trigonal Sr6P5NbO18 (P-3, no. 147) by ML-DFT (r2SCAN) => estimated bandgap 1.10 eV